ScHfZn₄ (Pmmm)
functional: ML-r2SCAN meta-GGA
plasma frequency: 4.70 eV

Y₄Sc₄InGa₂₄Pd (P2/m)
functional: ML-r2SCAN meta-GGA
plasma frequency: 3.74 eV